Machine-learning estimates, not calculations

[ML-estimated HSE] A-La2O3, In on the La site paired with Li on the La site (remark: shallow levels aren't counted): transition level above valence band (0/-2) = 1.39 eV
[surrogate HSE] Si-I, B on a lattice site paired with K on a lattice site: binding energy (positive if they attract) (B_Si(-1) + K_Si(+1) → B_Si–K_Si(0)) = 1.24 eV
[ML-estimated HSE] rhombohedral AlLaO3, Sc on the La site paired with an interstitial Co atom: binding energy (positive if they attract) (Sc_La(0) + Co_i(-1) → Sc_La–Co_i(-1)) = 0.61 eV
[ML-estimated HSE] wurtzite AlN, Ge on the Al site paired with Re on the Al site: binding energy (positive if they attract) (Ge_Al(-1) + Re_Al(-1) → Ge_Al–Re_Al(-2)) = 0.39 eV
[surrogate r²SCAN] fcc Ni (#225), vacancy-mediated F diffusion on the Ni sublattice: migration barrier = 1.05 eV
[estimated r²SCAN] rock-salt MgO (#225), vacancy-mediated Re diffusion on the Mg sublattice, q = -1: migration barrier = 3.01 eV
[ML-estimated HSE] BN (#216), Sb on the B site paired with an interstitial K atom (remark: shallow levels aren't counted): transition level above valence band (+3/+2) = 2.93 eV
[estimated HSE] HfZrO4 (Pc), C on Zr's site next to Zn on Hf's site, an ordered alloy: binding energy (positive if they attract) (C_Zr(+1) + Zn_Hf(-1) → C_Zr–Zn_Hf(0)) = 1.3 eV
[ML-HSE] HfO2 (Pca21), N on O's site next to Re on Hf's site (remark: shallow levels aren't counted): transition level above valence band (+1/0) = 3.2 eV
[ML-predicted r²SCAN] zinc-blende AlAs (#216), migration of the Ar interstitial, q = 0: migration barrier = 1.08 eV
[estimated HSE] wurtzite GaN (P63mc), Be on Ga's site next to interstitial N: binding energy (positive if they attract) (Be_Ga(0) + N_i(+1) → Be_Ga–N_i(+1)) = 2.21 eV
[estimated HSE] 2H-MoS2 (P63/mmc), As on Mo's site next to La on Mo's site: binding energy (positive if they attract) (As_Mo(0) + La_Mo(-1) → As_Mo–La_Mo(-1)) = 0.67 eV
[estimated HSE] low quartz (SiO2), interstitial Cu atom paired with an interstitial K atom (remark: shallow levels aren't counted): transition level above valence band (0/-2) = 7.54 eV
[ML-predicted r²SCAN] ordered zinc-blende SiGe (#216), migration of the Co interstitial, q = 0: migration barrier = 0.4 eV
[estimated HSE] zinc-blende GaAs (#216), F on the As site paired with I on the As site (remark: shallow levels aren't counted): transition level above valence band (+2/0) = 0.86 eV
[estimated HSE] HfSiO4 (#141), Mo on the Hf site paired with Si on the Hf site: binding energy (positive if they attract) (Mo_Hf(0) + Si_Hf(0) → Mo_Hf–Si_Hf(0)) = 0.16 eV
[ML-HSE] rutile SnO2 (P42/mnm), Ta on Sn's site next to W on Sn's site: binding energy (positive if they attract) (between neutral defects) = 0.19 eV
[surrogate HSE] monoclinic ZrO2, interstitial Be atom paired with an interstitial K atom (remark: shallow levels aren't counted): transition level above valence band (+1/-1) = 4.81 eV
[ML-HSE] zinc-blende ZnTe (#216), migration of the Be interstitial, q = 0: migration barrier = 0.66 eV
[estimated r²SCAN] ordered zinc-blende GaInAs2 (#115), migration of the Hf interstitial, q = +2: migration barrier = 1.15 eV
[surrogate HSE] hexagonal GeO2, S on the O site paired with Y on the Ge site: binding energy (positive if they attract) (S_O(+2) + Y_Ge(+1) → S_O–Y_Ge(+3)) = 3.02 eV
[ML-estimated HSE] corundum (Al2O3), Be on the Al site paired with Be on the Al site (remark: shallow levels aren't counted): transition level above valence band (+1/0) = 1 eV
[ML-estimated HSE] bixbyite In2O3 (Ia-3), interstitial H next to interstitial Mn: binding energy (positive if they attract) (Fermi level at the conduction band's bottom) = 0.26 eV
[surrogate HSE] zinc-blende InP (F-43m), Sn on In's site next to Ti on In's site (remark: shallow levels aren't counted): transition level above valence band (+2/+1) = 0.77 eV
[ML-predicted HSE] 4H-SiC, In on the C site paired with the Si vacancy: binding energy (positive if they attract) (In_C(-1) + v_Si(-2) → In_C–v_Si(-3)) = 3.07 eV
[estimated HSE] monoclinic Ga2O3, Lu on the Ga site paired with Mo on the Ga site (remark: shallow levels aren't counted): transition level below conduction band (+3/+2) = 2.84 eV
[ML-estimated r²SCAN] wurtzite ZnO (#186), migration of the Mo interstitial, q = 0: migration barrier = 1.06 eV
[surrogate HSE] SnO (P4/nmm), Mg migration by the interstitial mechanism, tetragonal, charge +2: migration barrier = 0.64 eV
[surrogate HSE] tetragonal TiSrO3, Re on the Sr site paired with Zn on the Sr site (remark: shallow levels aren't counted): transition level above valence band (-1/-2) = 3.28 eV
[estimated HSE] GaSb (F-43m), Br migration by the interstitial mechanism, zinc-blende, charge +1: migration barrier = 1.14 eV
[ML-estimated HSE] sinoite (Si2N2O), Cu on the Si site paired with S on the N site (remark: shallow levels aren't counted): transition level below conduction band (0/-1) = 4.66 eV
[ML-estimated HSE] C (Fd-3m), As migration by the interstitial mechanism, diamond-cubic, charge 0: migration barrier = 4.45 eV